Estimated by a model fitted to DFT

Fm-3m PbF2(111) on R-3m NiCl2(0001) by ML-r2SCAN+rVV10 -> work of separation W_sep 0.26 J/m2